At the ML-r2SCAN+rVV10 level, non-crystalline HfO₂-TiO₂-Ta₂O₅-Al₂O₃ (20.6 mol% TiO₂, 10.3 mol% Ta₂O₅ and 4 mol% Al₂O₃, balance HfO₂) (remark: a learned potential made the glass) shows a formation energy of -3.5 eV/atom. According to an ML model of a dielectric-dependent hybrid + SOC, the strontium stannate–K₀.₅Ag₀.₅TaO₃ heterointerface, (001) orientation, at the in-plane lattice constant of SrTiO₃ (remark: this method failed a lab check) has a hole barrier from the first layer into the second of -0.9 eV. At the ML-HSE06 + SOC level, the In₀.₁₈₇₅Al₀.₀₆₂₅Ga₀.₇₅Sb–InAlSb (In fraction 0.75) heterointerface, (001) orientation, at the in-plane lattice constant of GaSb (remark: this method failed a lab check) shows a hole barrier from the first layer into the second of -0.1 eV. According to ML-r²SCAN, the (100) surface of YMg2Au in Cmcm has a work function of 3.4 eV. According to ML-r²SCAN, the yttrium arsenide–InAlAs₂ (110) interface has an interface energy of 0.7 J/m². According to ML-r2SCAN, quasi-harmonic to first order, La3Al24Re6Os12Pt2 in I4/mmm has a mean linear thermal expansion at 300 K by r2SCAN of 7 10⁻⁶/K. At the ML-HSE level, BiRhO₃ in R3c, no. 161 shows a predicted band gap of 2.1 eV. According to ML-HSE, BaAl₃ZnAsF₁₀ in P4/nmm, no. 129 has a predicted band gap of 3.4 eV.